Pd4Au5Sn [P4/mmm] by ML-r2SCAN → spectral reflectance R(λ) at 550 nm 60 %
Ni4Pd3Mo2 [C2/m] by ML-r2SCAN → spectral reflectance R(λ) at 550 nm 67 %
CaRuZn3 [P4/nmm] by ML-r2SCAN → spectral reflectance R(λ) at 550 nm 54 %
BiSn2Au8 [C2/m] by ML-r2SCAN → spectral reflectance R(λ) at 550 nm 72 %
La12SiNi2Ge3Te13 [P3m1] by ML-r2SCAN+rVV10 → spectral reflectance R(λ) at 550 nm 32 %
Pd2Sn4ZnLa10 [I4/mmm] by ML-r2SCAN → spectral reflectance R(λ) at 550 nm 50 %
CuRhSrSi2 [I-4m2] by ML-r2SCAN → spectral reflectance R(λ) at 550 nm 39 %
Ir2GaZn3 [P4/mmm] by ML-r2SCAN → spectral reflectance R(λ) at 550 nm 55 %
Mo14Al4Zr3Ca3 [I4/mmm] by ML-r2SCAN → spectral reflectance R(λ) at 550 nm 55 %
Ga2Ni3Ca2 [R-3m] by ML-r2SCAN → spectral reflectance R(λ) at 550 nm 52 %
Sr4Ca2Zn3Ag3P6 [C2/c] by ML-r2SCAN → spectral reflectance R(λ) at 550 nm 37 %
Pd2AsO6 [P42/mnm] by ML-r2SCAN → spectral reflectance R(λ) at 550 nm 28 %
ZnZrNi2 [Fm-3m] by ML-r2SCAN → spectral reflectance R(λ) at 550 nm 47 %
FeV2ZrAs3 [Pm] by ML-r2SCAN → spectral reflectance R(λ) at 550 nm 49 %
PdAu2Sn3 [R-3c] by ML-r2SCAN → spectral reflectance R(λ) at 550 nm 74 %
IrRhSr [Imma] by ML-r2SCAN → spectral reflectance R(λ) at 550 nm 68 %
Sc6CP2S3 [C2/m] by ML-r2SCAN → spectral reflectance R(λ) at 550 nm 31 %
LaAg3Pt [I4] by ML-r2SCAN → spectral reflectance R(λ) at 550 nm 49 %
IrSn2Hf3Li6 [P-31m] by ML-r2SCAN → spectral reflectance R(λ) at 550 nm 46 %
CaBa2 [I4/mmm] by ML-r2SCAN → spectral reflectance R(λ) at 550 nm 56 %
Ti2GaSb [P4/mmm] by ML-r2SCAN → spectral reflectance R(λ) at 550 nm 49 %
ZnRu3Ti2 [P4/mmm] by ML-r2SCAN → spectral reflectance R(λ) at 550 nm 56 %
Al3Ag6Sr2 [R-3c] by ML-r2SCAN → spectral reflectance R(λ) at 550 nm 62 %
ZrSc4Cr4InGa6 [P4/mmm] by ML-r2SCAN → spectral reflectance R(λ) at 550 nm 53 %
Hf5MoAl2 [P-62c] by ML-r2SCAN → spectral reflectance R(λ) at 550 nm 52 %
Ga2CrNb3C2 [P3m1] by ML-r2SCAN → spectral reflectance R(λ) at 550 nm 49 %
Rh8Mg3Ni [R3m] by ML-r2SCAN → spectral reflectance R(λ) at 550 nm 72 %
UCu4Si2 [Cmmm] by ML-r2SCAN → spectral reflectance R(λ) at 550 nm 52 %
La5IrFe2 [Pbam] by ML-r2SCAN → spectral reflectance R(λ) at 550 nm 56 %
Pd3Sr5 [I4/mcm] by ML-r2SCAN → spectral reflectance R(λ) at 550 nm 50 %
TiIn2Sn [Cmce] by ML-r2SCAN → spectral reflectance R(λ) at 550 nm 60 %
Ru5Nb2Ta [Pbam] by ML-r2SCAN → spectral reflectance R(λ) at 550 nm 58 %